Machine-learning estimates, not calculations

At the ML-estimated r²SCAN+rVV10 level, the silver(111)/ζ-Fe2N-type divanadium carbide (110) interface (remark: this method has passed no lab check, and failed one on pairs that react) shows a work of separation of 2.53 J/m².

According to ML-estimated r²SCAN+rVV10, cubic ytterbium(110) with a tetragonal indium bismuthide (102) overlayer has a work of separation of 1.9 J/m².

According to ML-estimated r²SCAN+rVV10, P4/nmm CuMnAs(100) on R-3 ScCl3(0001) (remark: this method failed a lab check: work of separation) has a work of separation of 0.32 J/m².

At the ML-estimated r²SCAN+rVV10 level, Pm-3m NiAl(111) on Fm-3m Li2Te(111) (remark: this method failed a lab check: work of separation) shows a work of separation of 1.01 J/m².